# Machine-learning estimates for known or invented materials (not calculations)

Within ML-RPBE, the (110) HfC surface (P4/mmm) is found to have an energy of hydrogen adsorption with the revised Perdew–Burke–Ernzerhof (RPBE) functional of -0.43 eV.
the (202̄3) ScZrCSe surface (P6̄m2) was studied in an ML model of the study of adsorption in HSE06 (starting from r²SCAN's structures), where its energy of chlorine adsorption with the Heyd–Scuseria–Ernzerhof (HSE06) functional equals -2.77 eV.
the (100) Yb₃Sn₅ surface (Cmcm) was studied in an ML model of the study of adsorption in HSE06 (starting from r²SCAN's structures), where its energy of sulfur adsorption with the Heyd–Scuseria–Ernzerhof (HSE06) functional equals -1.88 eV.
Within an ML model of the study of adsorption in HSE06 (starting from r²SCAN's structures), the (201) surface of V4AlSn (Cmmm) is found to have an energy of oxygen adsorption with the Heyd–Scuseria–Ernzerhof (HSE06) functional of -2.53 eV.
the (210) Bi₂Ti₂O₇ surface (Fd3̄m) was studied in ML-r2SCAN, where its CO adsorption energy (r2SCAN) equals -0.47 eV.
the (001) Zr₂WZn surface (P4/mmm) was studied in ML-RPBE, where its RPBE adsorption energy of NH equals -1.29 eV.
Within ML-RPBE, the (001) LaNi₂ surface (I4/mmm) is found to have an energy of oxygen adsorption with the revised Perdew–Burke–Ernzerhof (RPBE) functional of -1.71 eV.
Within an ML model of the study of adsorption in HSE06 (starting from r²SCAN's structures), the (331) surface of CoO (F-43m) is found to have a ΔE_ads(H₂O) at the HSE06 level of -0.96 eV.
The (101) surface of ScAs2Ga4 (I4/mmm) was studied in ML-BEEF-vdW, on RPBE's structures, where its BEEF-vdW nitrogen adsorption energy E_ads equals 0.06 eV.
the (110) V₂Co₃Si₂Ru₃ surface (I4̄3m) was studied in an ML model of the study of adsorption in HSE06+D4 (starting from r²SCAN's structures), where its hydrogen adsorption energy E_ads at the HSE06-D4 level equals -1.02 eV.
the (0001) Tm₂Co₃Te surface (P6₃/mmc) was studied in an ML model of the study of adsorption in HSE06+D4 (starting from r²SCAN's structures), where its hydrogen adsorption energy E_ads at the HSE06-D4 level equals -0.97 eV.
Within ML-r2SCAN, the (010) surface of Sc2Pt4In3 (Cmce) is found to have a ΔE_H* (r2SCAN) of -0.38 eV.
the (213̄0) HoPdAl surface (P6̄2m) was studied in ML-RPBE, where its energy of nitrogen adsorption with the revised Perdew–Burke–Ernzerhof (RPBE) functional equals -1.42 eV.
the (0001) Nb₂GeC surface (P6₃/mmc) was studied in an ML model of the study of adsorption in HSE06 (starting from r²SCAN+rVV10's structures), where its energy of sulfur adsorption with the Heyd–Scuseria–Ernzerhof (HSE06) functional equals -3.37 eV.
the (101̄0) ScV₆GaCoSb₂ surface (P6̄) was studied in ML-RPBE, where its RPBE adsorption energy of CO equals -2.07 eV.
Within ML-r2SCAN, the (0001) LaAu₂ZnAl₂ surface (P3̄m1) is found to have a H₂O adsorption energy (r2SCAN) of -0.84 eV.